# Estimates from a network trained on simulations (not calculations)

When a neutral silver vacancy (V_Ag) in KTl4Ag3Te4 (P2) (silver chemical potential at its upper limit) is calculated with ML-r2SCAN+rVV10, the formation enthalpy is 0.35 eV.